crystal	space group	theory	remark	estimated bandgap energy [eV]
tetragonal La3ScGaN5	I-42d	ML-r2SCAN+rVV10	-	1.32
trigonal CsPaO2	P-31c	ML-r2SCAN+rVV10	-	0.00
monoclinic CuInAsO5	P21	ML-r2SCAN+U+rVV10	-	2.05
monoclinic KV3Si6O17	C2/m	ML-r2SCAN+U+rVV10	-	1.43
tetragonal Ga2MoN4	I-42d	ML-r2SCAN	-	1.62
trigonal Ti4B2N3	P-3m1	ML-r2SCAN	-	0.00
orthorhombic KCuZnS2	Pnma	ML-r2SCAN	-	1.72
hexagonal N3Pd2Al3	P63/mmc	ML-r2SCAN	-	0.00
tetragonal YMg3(AsO4)(SO4)3	P-4m2	ML-r2SCAN	-	5.52
trigonal Y3Ga2CuRu2	P-3m1	ML-r2SCAN	-	0.00
tetragonal Mg4Te3I2	I-4m2	ML-r2SCAN+rVV10	-	3.07
NbPd3In2	P4/mmm	ML-PBEsol	-	0.00
Ti4Ni3Rh9	P63/mmc	ML-r2SCAN	-	0.00
monoclinic CaLaCuGaO5	Cm	ML-r2SCAN	-	0.63
GdNiAs2	P4/nmm	ML-r2SCAN	-	0.00
Zr2TiCu	P4/mmm	ML-r2SCAN	-	0.00
Zr10Sn3Bi3	P-62m	ML-r2SCAN+rVV10	-	0.00
monoclinic P2Ga	Pm	ML-r2SCAN+rVV10	-	0.62
tetragonal MgCdBr4	I41cd	ML-r2SCAN	-	3.67
orthorhombic K14La18Te23S3	Pmm2	ML-r2SCAN+rVV10	-	0.00
monoclinic CsTlCdTe3	Cc	ML-r2SCAN+rVV10	-	0.90
monoclinic Nd11As12Se11	C2/m	ML-r2SCAN+rVV10	4f levels left out	0.00
Th3TaGe4Pd2	P-42m	ML-r2SCAN	-	0.00
cubic MoCrGe	F-43m	ML-rev-vdW-DF2	-	0.00
triclinic C7H11MnN5O7	P-1	ML-r2SCAN+rVV10	-	1.75
tetragonal La2Zr3Ta3V2Mo5	P4/nmm	ML-r2SCAN	-	0.00
orthorhombic CaLaNiZn	Amm2	ML-r2SCAN	-	0.00
Cs2NaTiH6	C2/m	ML-r2SCAN+U	-	1.43
hexagonal Ca4OCl6	P63mc	ML-r2SCAN	-	5.82
Ta15Mo9W6C5	P-31m	ML-r2SCAN	-	0.00
orthorhombic ScPd2	Fddd	ML-r2SCAN	-	0.00
K2ZnCl4	P21/m	ML-r2SCAN+rVV10	-	5.20